Machine-learning estimates, not calculations

A complex of a P substitutional on C and an interstitial Ni atom (P_C–Ni_i) in 4H-SiC was studied in ML-predicted HSE06, where its binding energy (positive if they attract) (Fermi level at the conduction band's bottom) equals 0.7 eV.
Within surrogate HSE06, a complex of a Cu substitutional on Ga and an interstitial H atom (Cu_Ga–H_i) in GaN is found to have a binding energy (positive if they attract) (Fermi level at mid-gap) of 2.08 eV.
Within ML-estimated HSE06, a complex of a vacant In site and an interstitial Na atom (Va_In–Na_i) in InP (remark: shallow levels aren't counted) is found to have a transition level above valence band (-1/-2) of 0.47 eV.
A complex of a substitutional Pd impurity and a substitutional Sb impurity (PdGe–SbGe) in Ge was studied in estimated HSE06 (remark: shallow levels aren't counted), where its transition level above valence band (+1/0) equals 0.17 eV.